Q: What does ML-HSE06 on a learned potential's paths give for migration of the germanium interstitial in cubic PdAuGe (F-43m) (path: the easiest)?
A: The migration barrier Em is 0.3 eV.